Compound & Symmetry & Method & CB1–CB2 separation [eV] \\
\hline
Cl6 Mn1 Rb2 Sb1 & Fm-3m, no. 225 & ML-r²SCAN+rVV10 & 1.16 \\
potassium lithium rhodium chloride (K2LiRhCl6) & P-3m1, no. 164 & ML-r²SCAN+rVV10 & 0.24 \\
C5H9N2O8Dy & C222_1, no. 20 & ML-r²SCAN+rVV10 & 0.00 \\
B1 K1 O2 & R-3m, no. 166 & ML-r2SCAN meta-GGA & 2.16 \\
yttrium iridium oxide (YIrO4) & P2_1/c, no. 14 & ML-r2SCAN meta-GGA & 0.04 \\
Ge3 O25 P6 Ti2 & P-31c, no. 163 & ML-r2SCAN meta-GGA & 0.00 \\
Ca7 Ge2 N9 Ta1 & P2_1, no. 4 & ML-r2SCAN meta-GGA & 0.36 \\
silver gallium tin sulfide (AgGaSnS3) & P31m, no. 157 & ML-r2SCAN meta-GGA & 1.10 \\
As1 O5 P1 Pb1 & C2, no. 5 & ML-r2SCAN meta-GGA & 1.05 \\
Al2 As2 Fr2 O7 & Imm2, no. 44 & ML-r2SCAN meta-GGA & 1.04 \\
barium cadmium uranium sulfide (Ba2CdUS6) & P2_1/c, no. 14 & ML-r²SCAN+rVV10 & 0.01 \\
gallium titanium oxide (Ga4TiO8) & C2/m, no. 12 & ML-r2SCAN meta-GGA & 0.31 \\